BaCa3Ge16Se20 [P1, no. 1] / ML-r2SCAN+rVV10 / electron effective mass m*: 0.51 m_0
Be5Al6O14 [P1] / ML-r²SCAN / electron effective mass m*: 0.49 m_0